Output of a DFT surrogate for possibly hypothetical materials:

Within ML-r²SCAN, the ZnSe(001)/Ni3Si interface is found to have an interfacial energy per unit area (γ_int) of 1.52 J/m^2.
Within ML-r2SCAN+rVV10, As3BrLi2 [C2/c] is found to have an electron band mass of 0.37 m0.
a GaNbTe4 gate dielectric on GaN was studied in ML-r2SCAN with hybrid band edges (remark: a learned potential made the glass; this method failed a lab check), where its Ec(GaNbTe4) - Ec(GaN) equals 0.84 eV.
the AlP(001)/VRh3 interface was studied in ML-r2SCAN with HSE06 band edges (remark: this method failed a lab check), where its Schottky barrier height for electrons equals 0.79 eV.